Machine-learning estimates for known or invented materials (not first-principles results)

compound & space group & case & functional & remark & result \\
\hline
Nb₅Si₃–ZnTe(110) interface & - & - & ML-r2SCAN & - & interface energy 1.4 J/m2 \\
MoBaAs2 & P21/m & (10-1) surface & ML-r2SCAN & - & E_vac − EF 3.1 eV \\
LaₓBi₁₋ₓLuO₃ (x = 0.5)–BaTiₓGe₁₋ₓO₃ (x = 0.25) heterointerface, coherently strained to (001)-oriented SrSnO₃ & - & - & an ML model of a dielectric-dependent hybrid + SOC & this method failed a lab check & barrier height for holes going from La₀.₅Bi₀.₅LuO₃ to BaTi₀.₂₅Ge₀.₇₅O₃ 1.1 eV \\
TiNbCrIr & C2/m & - & ML-r2SCAN & - & unscreened plasma frequency 3.5 eV \\
MgZn₂Ga₂N₄ & P3m1, trigonal & - & ML-HSE06 & - & predicted bandgap energy 1.4 eV \\
KRb₃Nb₁₂O₃₂ & P1, triclinic & - & ML-r2SCAN & - & predicted bandgap energy 2.8 eV \\
CdGaSbTe & P-421m & Mg on Ga's site, in the growth that favours it most & ML-r2SCAN+rVV10 with HSE06 band edges & further charges may be stable & formation energy with the Fermi level at midgap 0.5 eV \\
BaSr₅La₆ & Immm, orthorhombic & - & ML-r2SCAN & - & predicted bandgap energy 0.0 eV \\
Co₂₀Os₇Zn₃ & Amm2, orthorhombic & (100)-oriented surface & ML-r2SCAN & - & E_surf 2.1 J/m2 \\
TlAc₃O₆ & R-3, rhombohedral & (40-41)-oriented surface & ML-r2SCAN & - & ionisation energy 4.3 eV \\
Zr₃Ir₄Si & P4/mmm, tetragonal & - & ML-r2SCAN, quasi-harmonic to first order & - & αV/3 at room temperature (r2SCAN) 8 10⁻⁶/K \\
MnCu5In2 & Cmmm & (111) surface & ML-r2SCAN & - & E_surf 1.2 J/m2 \\
Al6TeO12 & R-3 & (0001) surface, from the bulk band edges & ML-HSE06 & - & ionisation energy 8.5 eV \\
BaGe (barium monogermanide) & P4/mmm, tetragonal & (100)-oriented surface & ML-r2SCAN & - & E_vac − EF 2.2 eV \\
Mg5TiNb2Ga5Pt4 & Amm2 & - & ML-r2SCAN & - & unscreened plasma frequency 2.7 eV \\
Pn-3m Cu2O(110) on P-3m1 TiS2(0001) & - & - & ML-r2SCAN+rVV10 with HSE06 band edges & - & barrier height for holes going from Cu₂O to TiS₂ -0.4 eV \\